Rough figures, taken from calculations and perturbed at random.

For VPd2 on c-BN(001) (remark: this method failed its lab check), the barrier height Φ_Bn at the approximate r²SCAN with HSE06 band edges level of theory is about 3.0 eV.
Density functional theory with approximate DFT-r2SCAN puts the upper limit of the migration energy for three-dimensional diffusion for Ag migration by the interstitial mechanism in BeO (P63mc, wurtzite, charge +1) (remark: In r2SCAN a form with the displaced host atom further from the guest, or the host further rearranged, lies up to 0.2 eV below the lowest compact form) at about 1.23 eV.
When V(O)-In(Ga) in beta-Ga2O3 is treated with approximate PBE0, the E_b for (In(Ga)–V(O))^{••} from In(Ga)^{×} + V(O)^{••} (energy released on pairing) is about 0.22 eV.
For H(i) in quartz-type GeO2 (remark: the host may rearrange around H_i(-1)), approximate DFT-HSE06 gives the transition level ε(-/+) measured from the VBM as 4.50 eV.
Method: approximate DFT-r2SCAN; property: energy at the top of the highest solute-atom jump; structure: the fluorine–vacancy pair moving on the oxygen sublattice in polar orthorhombic HfO2 (Pca21, orthorhombic, +1 charge state) (remark: At the highest saddle the closed shell isn't the lowest electronic state; If the spin changes on the way, to 2 unpaired electrons, the barrier in r2SCAN could be as low as 2.42 eV; If the spin changes on the way, to 2 unpaired electrons, the barrier in HSE06 could be as low as 2.57 eV; In r2SCAN, in the smaller cell, this record's own spin lies at only 1.73 eV at the highest saddle of the path with 2 unpaired electrons); value: about 2.32 eV.
Approximate DFT-r2SCAN | the rhenium–vacancy pair moving on the ruthenium sublattice in Ru | vacancy formation energy | 2.92 eV
For the E_b for neutral pair from neutral constituents (energy released on pairing) for V(O)-Al(Si) in α-quartz O2Si (P3221, trigonal), the approximate DFT-HSE06 value is about 2.83 eV.
